Predictions of a model fitted to DFT for materials that may not exist.

ML-DFT (r2SCAN) run on Ru2Al6O5(CaO3)4 (space group Cm), at 300 K finished: frequency at which the normalised accumulated lattice thermal conductivity reaches 50% = 61 1/cm
ML-DFT (r2SCAN) run on Dy3Se2Br5 (space group Pnma), at T = 300 K finished: frequency at which the normalised accumulated lattice thermal conductivity reaches 50% = 29 1/cm
ML-DFT (r2SCAN) run on Ga2MgC2 (space group Pnnm), at T = 300 K finished: frequency at which the normalised accumulated lattice thermal conductivity reaches 50% = 86 1/cm
ML-r²SCAN+rVV10 run on Ag2In2SeTe3 (space group C2), at 300 K finished: frequency at which the normalised accumulated lattice thermal conductivity reaches 50% = 20 1/cm
ML-DFT (r2SCAN) run on Ba2Ce2Al2GeRu2O17 (space group P-1), at T = 300 K finished: frequency at which the normalised accumulated lattice thermal conductivity reaches 50% = 51 1/cm
ML-r²SCAN+rVV10 run on MnSr3RaTe2S3 (space group P2/m), at T = 300 K finished: frequency at which the normalised accumulated lattice thermal conductivity reaches 50% = 37 1/cm
ML-DFT (r2SCAN) run on Zn2Ge2AsP3 (space group C2), at T = 300 K finished: frequency at which the normalised accumulated lattice thermal conductivity reaches 50% = 52 1/cm
ML-r²SCAN+rVV10 run on Zn5Cd2I12 (space group P2_1/m), at T = 300 K finished: frequency at which the normalised accumulated lattice thermal conductivity reaches 50% = 17 1/cm
ML-DFT (r2SCAN) run on La12Sc2Si5O30 (space group Pnma), at 300 K finished: frequency at which the normalised accumulated lattice thermal conductivity reaches 50% = 44 1/cm
ML-DFT (r2SCAN) run on MgHg3O4 (space group P1), at 300 K finished: frequency at which the normalised accumulated lattice thermal conductivity reaches 50% = 34 1/cm
ML-r²SCAN+rVV10 run on HgGa2Te4 (mercury gallium telluride) (space group I-4), at T = 300 K finished: frequency at which the normalised accumulated lattice thermal conductivity reaches 50% = 22 1/cm
ML-DFT (r2SCAN) run on Li2K2Ge6O15 (space group C2/m), at T = 300 K finished: frequency at which the normalised accumulated lattice thermal conductivity reaches 50% = 76 1/cm
ML-r²SCAN+rVV10 run on MgAl2Te4 (space group I-4), at 300 K finished: frequency at which the normalised accumulated lattice thermal conductivity reaches 50% = 34 1/cm
ML-r²SCAN+U run on In4Cr3Mn2Mg2Te2O24 (space group Cmmm), at T = 300 K finished: frequency at which the normalised accumulated lattice thermal conductivity reaches 50% = 74 1/cm
ML-r²SCAN+rVV10 run on AgYSrS2Se (space group Cmcm), at T = 300 K finished: frequency at which the normalised accumulated lattice thermal conductivity reaches 50% = 46 1/cm
ML-DFT (r2SCAN) run on SrZr(BO3)2 (space group C2/c), at 300 K finished: frequency at which the normalised accumulated lattice thermal conductivity reaches 50% = 66 1/cm
ML-r²SCAN+U run on Ni4Ta2S9 (space group P-3c1), at 300 K finished: frequency at which the normalised accumulated lattice thermal conductivity reaches 50% = 46 1/cm
ML-DFT (r2SCAN) run on Mg5BeN4 (space group Pmmn), at 300 K finished: frequency at which the normalised accumulated lattice thermal conductivity reaches 50% = 108 1/cm
ML-DFT (r2SCAN) run on Ga2AuCuS4 (space group Iba2), at T = 300 K finished: frequency at which the normalised accumulated lattice thermal conductivity reaches 50% = 36 1/cm
ML-DFT (r2SCAN) run on CaMgP2O7 (calcium magnesium diphosphate) (space group P2_1/c), at T = 300 K finished: frequency at which the normalised accumulated lattice thermal conductivity reaches 50% = 66 1/cm
ML-r²SCAN+U+rVV10 run on MoInO3 (space group Pnma), at T = 300 K finished: frequency at which the normalised accumulated lattice thermal conductivity reaches 50% = 82 1/cm
ML-r²SCAN+U run on CrCaNaF6 (space group P-31c), at T = 300 K finished: frequency at which the normalised accumulated lattice thermal conductivity reaches 50% = 54 1/cm
ML-r²SCAN+rVV10 run on InZnAgSe3 (space group Cm), at T = 300 K finished: frequency at which the normalised accumulated lattice thermal conductivity reaches 50% = 30 1/cm
ML-DFT (r2SCAN) run on Sr3TeO6 (tristrontium tellurate) (space group P2_1/c), at T = 300 K finished: frequency at which the normalised accumulated lattice thermal conductivity reaches 50% = 53 1/cm